All results below come from a machine-learned surrogate that estimates what the named method would give; none is a calculation or measurement. Some random noise has been added.

For the segregation energy (dopant energy at the best interface site minus that inside the semiconductor) of the F interstitial at the boundary between SiGe(110) and a film of Cd (remark: an idealized interface), estimated r2SCAN yields -0.9 eV.
In this work, the segregation energy per dopant atom for an interface between amorphous SnO2 and Si(001) containing As substituting for Si (remark: an idealized interface; a learned potential made the glass) at the estimated r2SCAN level is about -0.96 eV.
For the interfacial segregation energy (energy at the preferred interface site, taking the semiconductor interior as zero) of an interstitial S atom at the interface that Ge(111) forms with La5Si3 (remark: an idealized interface), estimated r2SCAN yields -5.1 eV.
Note on an extra Cr atom between lattice sites at the plane of contact between amorphous Ga2O3 and Si(001) (remark: an idealized interface; a learned potential made the glass): energy of segregation (dopant at the optimal interface site minus dopant in the semiconductor) with estimated r2SCAN is 0.0 eV.
